Ta₀.₄₈₆Nb₀.₃₂₄CoSb? ML-estimated lattice thermal conductivity is 4.10 W m⁻¹ K⁻¹.

Ho2 S4 Sn1? ML-estimated lattice thermal conductivity is 1.58 W m⁻¹ K⁻¹.

As3 Ba1 Eu15 In6 Sb18? ML-estimated lattice thermal conductivity is 0.64 W m⁻¹ K⁻¹.